Machine-learning estimates, not calculations

Within ML-predicted r²SCAN, Ru_i migration in 4H-SiC (triply positive) is found to have a migration barrier of 2.92 eV.